Surrogate-model predictions

Calculations on Ga on O's site next to a vacancy of Hf in HfSiO4 (space group I41/amd) with surrogate HSE06 (remark: shallow levels aren't counted) yield a transition level above valence band (-3/-4) of 5.37 eV.
With ML-estimated HSE06, we obtain for scandium on the zinc site paired with sodium on the indium site (Sc(Zn)–Na(In)) in InGaZnO₄ (space group P2/m, No. 10) (ordered alloy) a binding energy (positive if they attract) (Na_In(-2) + Sc_Zn(+1) → Na_In–Sc_Zn(-1)) of 0.73 eV.
With ML-estimated HSE06, we obtain for titanium on the carbon site paired with phosphorus on the silicon site (Ti(C)–P(Si)) in 4H-SiC (remark: shallow levels aren't counted) a transition level above valence band (+2/+1) of 0.33 eV.
With surrogate HSE06, we obtain for an interstitial carbon atom paired with copper on the zirconium site (Cᵢ–Cu(Zr)) in m-ZrO₂ a binding energy (positive if they attract) (Cu_Zr(-2) + C_i(+1) → Cu_Zr–C_i(-1)) of 2.85 eV.
With ML-HSE06, we obtain for an interstitial lithium atom paired with oxygen on the nitrogen site (Liᵢ–O(N)) in BN (space group F-43m, No. 216) (remark: shallow levels aren't counted) a transition level above valence band (+2/+1) of 3.62 eV.
Calculations on N on O's site next to a vacancy of Hf in HfO2 (space group Pca21) with ML-HSE06 yield a binding energy (positive if they attract) (N_O(-1) + v_Hf(-4) → N_O–v_Hf(-5)) of -0.75 eV.
With ML-HSE06, we obtain for Ta on Ga's site next to interstitial Be in wurtzite GaN (space group P63mc) a binding energy (positive if they attract) (Ta_Ga(0) + Be_i(+2) → Ta_Ga–Be_i(+2)) of 0.53 eV.
With ML-estimated r²SCAN, we obtain for tantalum interstitial migration in bixbyite In₂O₃ (doubly positive) a migration barrier of 1.72 eV.
Calculations on scandium on the silicon site paired with phosphorus on the silicon site (Sc(Si)–P(Si)) in α-quartz SiO₂ with ML-HSE06 (remark: shallow levels aren't counted) yield a transition level above valence band (0/-2) of 6.7 eV.
With ML-estimated HSE06, we obtain for silicon on the gallium site paired with sodium on the gallium site (Si(Ga)–Na(Ga)) in monoclinic Ga₂O₃ a binding energy (positive if they attract) (Fermi level at mid-gap) of 0.99 eV.
Calculations on Ba on Hf's site next to C on O's site in HfZrO4 (space group Pc) (an ordered alloy) with ML-estimated HSE06 (remark: shallow levels aren't counted) yield a transition level above valence band (+4/+2) of 2.86 eV.
Calculations on iron interstitial migration in rutile GeO₂ (triply positive) with estimated r²SCAN yield a migration barrier of 0.84 eV.
Calculations on an interstitial beryllium atom paired with calcium on the aluminum site (Beᵢ–Ca(Al)) in α-Al₂O₃ with surrogate HSE06 yield a binding energy (positive if they attract) (between neutral defects) of 5 eV.
Calculations on an interstitial sodium atom paired with beryllium on the germanium site (Naᵢ–Be(Ge)) in zinc-blende Si₀.₅Ge₀.₅ (space group F-43m, No. 216) (ordered alloy) with ML-estimated HSE06 yield a binding energy (positive if they attract) (Fermi level at the conduction band's bottom) of 0.81 eV.
With ML-HSE06, we obtain for an interstitial nickel atom paired with sodium on the aluminum site (Niᵢ–Na(Al)) in AlN a binding energy (positive if they attract) (Na_Al(-2) + Ni_i(+1) → Na_Al–Ni_i(-1)) of 1.79 eV.